ML-r²SCAN gives SrCaGe4Pd7Pt7 (I4/mmm) a lowest plasma frequency of 2.78 eV. ML-r²SCAN gives MnFeRh6 (P4/mmm) a lowest plasma frequency of 4.56 eV. ML-r²SCAN gives Cu$_3$Pt$_2$Se$_2$ (C2/m) a lowest plasma frequency of 2.34 eV. ML-r2SCAN+rVV10 gives BiZr$_2$Sc (I$\bar{4}$) a lowest plasma frequency of 1.28 eV. ML-r²SCAN gives Rh$_4$PtMg$_3$YCa (R$\bar{3}$m) a lowest plasma frequency of 3.86 eV. ML-r²SCAN predicts that Ni$_9$Al$_2$V (P4/mmm) has a lowest plasma frequency of 1.87 eV. ML-r²SCAN gives AlLa$_2$CaBa (C2/c) a lowest plasma frequency of 1.27 eV. ML-r²SCAN predicts that Zr$_7$Co$_3$Cu$_4$Si$_4$Rh (Cmmm) has a lowest plasma frequency of 1.72 eV. ML-r²SCAN gives Ti$_3$MgSi$_7$ (P4mm) a lowest plasma frequency of 2.05 eV. ML-r²SCAN gives NiSrN (P4/mmm) a lowest plasma frequency of 1.15 eV. ML-r²SCAN gives CuGaCa$_2$ (P2$_1$/m) a lowest plasma frequency of 2.16 eV. ML-r²SCAN predicts that Pd$_3$Ni$_2$V$_5$Nb$_{10}$ (P4/mmm) has a lowest plasma frequency of 2.56 eV.